compound  space group  case  method  result
LiSc$_2$Mg$_8$(001) surface  I4/mmm  -  ML-r²SCAN  CO adsorption energy (r2SCAN) -1.61 eV
CsReO$_2$Cl$_4$(010) surface  P2$_1$/c  -  an ML model of the study of adsorption in HSE06 (starting from r2SCAN's structures)  HSE06-calculated fluorine adsorption energy ΔE_F 1.63 eV
Y$_3$Ag$_4$AsS$_8$(01-15) surface  R-3m  -  an ML model of the study of adsorption in HSE06+D4 (starting from r2SCAN+rVV10's structures)  HSE06-D4 adsorption energy of CO -0.61 eV
LaRhBi(210) surface  Pnma  -  ML-BEEF-vdW, on RPBE's structures  H adsorption energy (BEEF-vdW) -0.44 eV
Sc2Zr3TiC2  P3m1  (0001) surface  ML-RPBE  H adsorption energy (RPBE) -1.22 eV
Zn$_2$BeN$_2$(110) surface  I4/mmm  -  an ML model of the study of adsorption in HSE06+D4 (starting from r2SCAN's structures)  ΔE_O* (HSE06+D4) 1.69 eV
Mg$_5$Zn$_4$Ga(112) surface  P4/mmm  -  ML-RPBE  O adsorption energy (RPBE) -1.10 eV
skutterudite Co$_2$Sn$_3$Se$_3$(10-11) surface  -  -  ML-r²SCAN  E$_{ad}$ of H using r²SCAN -0.26 eV
Pu$_2$Sc$_2$Si(201) surface  P4/mbm  -  ML-RPBE  H adsorption energy (RPBE) -0.88 eV
In$_6$Al$_3$Ge$_2$Si(100) surface  P2$_1$  -  ML-r²SCAN  CO adsorption energy (r2SCAN) -0.40 eV
Hf3Zn2N  Fd-3m  (331) surface  ML-r²SCAN  OH adsorption energy (r2SCAN) -2.82 eV
orthorhombic CrB(111) surface  -  -  ML-RPBE  C adsorption energy (RPBE) 1.80 eV